Estimated by a model fitted to DFT

* InP (F-43m), interstitial N diffusion, zinc-blende, charge -1: ML-predicted r2SCAN activation energy for migration 1.55 eV
* alpha-Al2O3 (R-3c), Ge on Al's site next to interstitial N: estimated HSE06 binding energy for E_F pinned at the valence band's top -1.08 eV
* rutile SnO2, complex of a N_O substitution and S at an O site: ML-HSE06 (remark: shallow levels aren't counted) +1/0 level, VBM-referenced 2.12 eV
* anatase TiO2, mobile interstitial F carrying total charge -1: estimated r2SCAN activation energy for migration 0.6 eV